Estimates for ideal, clean interfaces

FeB-type zirconium monogermanide (001)/orthorhombic Pd₇Se₄(010) / ML-r2SCAN+rVV10 / work of separation 2.73 J/m²
hexagonal magnesium diboride (101̄0)/D8m pentatungsten trisilicide (101) / ML-r2SCAN+rVV10 / work of separation 4.16 J/m²
orthorhombic Ru₅Si₃(110)/cubic TmAu(110) / ML-r2SCAN+rVV10 / work of separation 3.47 J/m²
monoclinic Ta₆S(001)/hexagonal Nb₄AlC₃(0001) / ML-r2SCAN+rVV10 / work of separation 4.19 J/m²
D8m pentatungsten trisilicide (100)/orthorhombic SrSi₆N₈(100) / ML-r2SCAN+rVV10 (remark: this method failed a lab check: work of separation) / work of separation 2.21 J/m²
cubic aluminum phosphide (100)/trigonal lanthanum oxysulfide (011̄1) / ML-r2SCAN+rVV10 / work of separation 1.16 J/m²
hexagonal zirconium(0001)/tetragonal bismuth oxyfluoride (001) / ML-r2SCAN+rVV10 (remark: this method failed a lab check: work of separation) / work of separation 2.73 J/m²
orthorhombic Pt₃Ge₂(100)/A15 tungsten(110) / ML-r2SCAN+rVV10 / work of separation 4.6 J/m²
body-centered cubic sodium(100)/cubic Laves phase MgCu₂(100) / ML-r2SCAN+rVV10 / work of separation 1.23 J/m²
orthorhombic FeAl₃Si₂(001)/hexagonal vanadium phosphide (101̄0) / ML-r2SCAN+rVV10 / work of separation 2.72 J/m²
Fm-3m Pb(100) on Pnma PtSi(100) / ML-r2SCAN+rVV10 / work of separation 1.76 J/m²
trigonal tantalum hemicarbide (101̄0)/L12 TmIn₃(100) / ML-r2SCAN+rVV10 / work of separation 3.65 J/m²
R-3m Y2C(10-14) on P4/mbm Mo3B2(110) / ML-r2SCAN+rVV10 / work of separation 3.25 J/m²
Cmcm Y3Ge4(001) on Cmcm ScGe(111) / ML-r2SCAN+rVV10 / work of separation 1.64 J/m²
P63/mmc ScTe(10-13) on Im-3m Mo(110) / ML-r2SCAN+rVV10 / work of separation 2.65 J/m²
P21/m Ta2Se3(10-1) on Pnma Sb2Se3(100) / ML-r2SCAN+rVV10 (remark: this method failed a lab check: work of separation) / work of separation 0.27 J/m²
hexagonal niobium nitride (101̄0)/hexagonal molybdenum phosphide (101̄1) / ML-r2SCAN+rVV10 / work of separation 2.78 J/m²
bcc chromium(110)/orthorhombic scandium aluminate (110) / ML-r2SCAN+rVV10 (remark: this method failed a lab check: work of separation) / work of separation 2 J/m²
Bi(0001) on BeO(11−20) (wurtzite structure) / ML-r2SCAN+rVV10 (remark: this method failed a lab check: a work of adhesion's change between two substrates) / work of separation 0.29 J/m²
Fd-3m HfMo2(111) on C2/m Nb6C5(11-1) / ML-r2SCAN+rVV10 / work of separation 4.32 J/m²
monoclinic tantalum diantimonide (101̄)/simple cubic polonium(100) / ML-r2SCAN+rVV10 / work of separation 0.61 J/m²
cubic LaCd(100)/orthorhombic strontium bismuth tantalate (100) / ML-r2SCAN+rVV10 (remark: this method failed a lab check: work of separation) / work of separation 3.61 J/m²
orthorhombic Fe₃Al₂Si₄(001)/hexagonal molybdenum disulfide (0001) / ML-r2SCAN+rVV10 (remark: this method failed a lab check: work of separation) / work of separation 1.15 J/m²
β-DyH₂(111)/cubic CoGa(111) / ML-r2SCAN+rVV10 / work of separation 2.89 J/m²